Compound & Symmetry & Functional & Largest site-resolved magnetic moment [Bohr magnetons] \\
\hline
LaCu3ScTc3O12 & R-3, rhombohedral & ML-r2SCAN+U & 1.6 \\